Machine-learning estimates for real and hypothetical materials (not calculations)

- FSi<sub>3</sub> [Im-3], Si–F antisite pair, charge: 0: ML-r2SCAN meta-GGA ΔE for site exchange of a nearby atom pair 2.50 eV
- ordered MgSn<sub>0.5</sub>Ge<sub>0.5</sub>N<sub>2</sub> [Pmn2<sub>1</sub>], Ge–Sn antisite pair, charge: 0: ML-r2SCAN meta-GGA ΔE for site exchange of a nearby atom pair 0.21 eV
- Ho2Cu(SO4)2(TeO3)2 [P-1], Te and Ho on each other's sites, charge: 0: ML-r2SCAN meta-GGA ΔE for site exchange of a nearby atom pair 2.43 eV
- V<sub>3</sub>Cs<sub>2</sub>SiO<sub>10</sub> [P2<sub>1</sub>], Cs–V antisite pair, charge: 0: ML-r2SCAN meta-GGA ΔE for site exchange of a nearby atom pair 4.36 eV
- RhCrTe<sub>4</sub> [P2/m], Rh–Te antisite pair, charge: 0: ML-r²SCAN+rVV10 ΔE for site exchange of a nearby atom pair 2.20 eV
- AlLaSi<sub>2</sub> [P-3m1], Al–Si antisite pair, charge: 0: ML-r2SCAN meta-GGA ΔE for site exchange of a nearby atom pair 1.07 eV
- MoIr [Cmmm], Mo–Ir antisite pair, charge: 0: ML-r2SCAN meta-GGA ΔE for site exchange of a nearby atom pair 1.04 eV
- Pd<sub>5</sub>As<sub>3</sub> [Pmm2], Pd–As antisite pair, charge: 0: ML-r2SCAN meta-GGA ΔE for site exchange of a nearby atom pair 1.45 eV
- Rh<sub>2</sub>Y<sub>2</sub>Si [Immm], Rh–Si antisite pair, charge: 0: ML-r2SCAN meta-GGA ΔE for site exchange of a nearby atom pair 1.31 eV
- Ta<sub>12</sub>YGd<sub>3</sub>O<sub>36</sub> [Cm], Ta–Y antisite pair, charge: 0: ML-r2SCAN meta-GGA ΔE for site exchange of a nearby atom pair 2.10 eV
- GaSc<sub>3</sub>N [Pm-3m], Ga–Sc antisite pair, charge: 0: ML-r2SCAN meta-GGA ΔE for site exchange of a nearby atom pair 5.76 eV
- Y<sub>15</sub>Si<sub>9</sub>C [P6<sub>3</sub>mc], Si–C antisite pair, charge: 0: ML-r2SCAN meta-GGA ΔE for site exchange of a nearby atom pair 1.69 eV
- B3 K1 O9 Zn4 [#13], boron–zinc anti-site defect pair, charge: 0: ML-r2SCAN meta-GGA ΔE for site exchange of a nearby atom pair 1.99 eV
- MgSiN2 [Pna21], Si and Mg on each other's sites, charge: 0: ML-r2SCAN meta-GGA ΔE for site exchange of a nearby atom pair 3.45 eV
- Te<sub>3</sub>SO<sub>8</sub> [P-1], O–S antisite pair, charge: 0: ML-r²SCAN+rVV10 ΔE for site exchange of a nearby atom pair 8.02 eV
- high-temperature WLa<sub>2</sub>O<sub>6</sub>, La–W antisite pair, charge: 0: ML-r2SCAN meta-GGA ΔE for site exchange of a nearby atom pair 3.17 eV
- full-Heusler SnTiNi<sub>2</sub>, Ti–Sn antisite pair, charge: 0: ML-r2SCAN meta-GGA ΔE for site exchange of a nearby atom pair 1.59 eV
- TiSr<sub>2</sub>SiO<sub>6</sub> [P2<sub>1</sub>/c], Ti–Sr antisite pair, charge: 0: ML-r2SCAN meta-GGA ΔE for site exchange of a nearby atom pair 5.32 eV
- ZnTi [Pm-3m], Zn–Ti antisite pair, charge: 0: ML-r2SCAN meta-GGA ΔE for site exchange of a nearby atom pair 1.80 eV
- Ti<sub>3</sub>ScBi<sub>3</sub>O<sub>12</sub> [Pc], Ti–Bi antisite pair, charge: 0: ML-r2SCAN meta-GGA ΔE for site exchange of a nearby atom pair 2.14 eV
- NiCeGe [P6<sub>3</sub>/mmc], Ni–Ce antisite pair, charge: 0: ML-r2SCAN meta-GGA ΔE for site exchange of a nearby atom pair 4.30 eV
- Pd<sub>2</sub>Fe [Cmmm], Fe–Pd antisite pair, charge: 0: ML-r2SCAN meta-GGA ΔE for site exchange of a nearby atom pair 0.32 eV
- PSb<sub>2</sub>O<sub>5</sub> [Pnma], Sb–P antisite pair, charge: 0: ML-r²SCAN+U ΔE for site exchange of a nearby atom pair 2.83 eV
- CuPt<sub>6</sub>Fe [Fm-3m], Fe–Pt antisite pair, charge: 0: ML-r2SCAN meta-GGA ΔE for site exchange of a nearby atom pair 0.31 eV
- InZrTe [P42/mnm], Zr and In on each other's sites, charge: 0: ML-r2SCAN meta-GGA ΔE for site exchange of a nearby atom pair 2.28 eV
- Cr<sub>6</sub>ScGe<sub>6</sub> [Amm2], Cr–Ge antisite pair, charge: 0: ML-r2SCAN meta-GGA ΔE for site exchange of a nearby atom pair 2.00 eV
- CuTiO<sub>3</sub> (copper titanate) [R-3], Cu–Ti antisite pair, charge: 0: ML-r2SCAN meta-GGA ΔE for site exchange of a nearby atom pair 1.52 eV
- ordered MgTa<sub>1.75</sub>Nb<sub>0.25</sub>V<sub>2</sub>Cr<sub>7</sub> [R-3m], Cr–V antisite pair, charge: 0: ML-r2SCAN meta-GGA ΔE for site exchange of a nearby atom pair -0.19 eV
- AlAs [F-43m], Al and As on each other's sites, charge: 0: ML-r²SCAN+rVV10 ΔE for site exchange of a nearby atom pair 4.78 eV
- Ca3La6Zr3Sc4O24 [P1], Ca and Sc on each other's sites, charge: 0: ML-r2SCAN meta-GGA ΔE for site exchange of a nearby atom pair 1.16 eV
- LaScCu2 [P4/mmm], La and Sc on each other's sites, charge: 0: ML-r2SCAN meta-GGA ΔE for site exchange of a nearby atom pair 0.56 eV
- Sn10Sb3Te12Pb5 [P-1], Sb and Sn on each other's sites, charge: 0: ML-r²SCAN+rVV10 ΔE for site exchange of a nearby atom pair -0.10 eV